Properties predicted by machine learning for materials that may not exist (not first-principles results):

Formula & Space group & Case & Method & Remark & Ionization potential [eV] \\
\hline
GePoO4 & No. 141 & (001) surface plane & ML-r²SCAN & - & 7.00 \\
aluminum selenide & No. 164 & (0001) surface plane & ML-r2SCAN+rVV10 & - & 6.33 \\
SrY6O4(PO4)4 & No. 2 & (001) surface plane & ML-r²SCAN & - & 5.98 \\
MoGe2P4 & No. 160 & (0001) surface plane & ML-r²SCAN & - & 5.36 \\
calcium orthostannate & No. 189 & (10-10) surface plane & ML-r²SCAN & - & 6.03 \\
Y3AsS3 & I4132 & (310) surface & ML-r2SCAN+D4 & - & 4.77 \\
Hg3ZnTe4 & No. 115 & (114) surface plane & ML-r2SCAN+rVV10 & - & 5.22 \\
ScSb7Te12 & P1 & (001) surface & ML-r2SCAN+D4 & - & 5.07 \\
tin monosulfide & No. 40 & (010) surface plane & ML-r2SCAN+rVV10 & - & 4.74 \\
DyPaO4 & No. 166 & (01-12) surface plane & ML-r²SCAN & 4f levels left out & 6.62 \\
ZnGaAlGeN4 & No. 7 & (010) surface plane & ML-r²SCAN & - & 5.71 \\
Li2PbCl4 & No. 122 & (110) surface plane & ML-r²SCAN & - & 7.38 \\
iron germanium sulfide & No. 82 & (100) surface plane & ML-r²SCAN & - & 5.49 \\
LuBiO3 & No. 148 & (0001) surface plane & ML-r²SCAN & - & 4.35 \\
Mg3Sn5Re4O6N10 & No. 8 & (021) surface plane & ML-r²SCAN & - & 4.65 \\
Fr2NaAlO3 & No. 67 & (111) surface plane & ML-r²SCAN & - & 2.48 \\
InGeSiAs & No. 9 & (100) surface plane & ML-r2SCAN+rVV10 & - & 4.99 \\
KIrS2 & No. 122 & (110) surface plane & ML-r²SCAN & - & 3.72 \\
Cd4MgSe5 & R3m & (11-20) surface & ML-r²SCAN & - & 6.10 \\
Ba4SbInO8 & No. 65 & (010) surface plane & ML-r²SCAN & - & 3.65 \\
BaLa5Cr5TiO18 & No. 143 & (0001) surface plane & ML-r2SCAN+U & - & 3.92 \\
RbScZr2O6 & No. 15 & (11-1) surface plane & ML-r²SCAN & - & 5.55 \\
AgCd2GaS4 & No. 8 & (010) surface plane & ML-r²SCAN & - & 5.89 \\
FeNb3O9 & P21/m & (10-2) surface & ML-r2SCAN+rVV10 & - & 7.43 \\